These calculated values have been blurred a little, so none is exact.

For the 2D heterostructure SnS/BiClTe, the approximate r2SCAN+rVV10 with HSE06 band edges conduction band offset (SnS relative to BiClTe) is about 1.18 eV.
Applied to the 2D heterostructure PtSe2/ZrNI, approximate r2SCAN+rVV10 with HSE06 band edges gives the conduction band offset (PtSe2 relative to ZrNI) as 0.31 eV.
Based on approximate r2SCAN+rVV10 with HSE06 band edges, the conduction band offset (LaOI relative to ZrSeS) for the 2D heterostructure LaOI/ZrSeS is estimated at 2.64 eV.
Using approximate r2SCAN+rVV10 with HSE06 band edges, we find that the conduction band offset (GeBi2Te4 relative to BiTeCl) for the 2D heterostructure GeBi2Te4/BiTeCl (remark: unreliable, as it has next to no gap) is 0.4 eV.
For the 2D heterostructure PdSe2/ZrS2, the conduction band offset (PdSe2 relative to ZrS2) at the approximate r2SCAN+rVV10 with HSE06 band edges level of theory is about 0.96 eV.
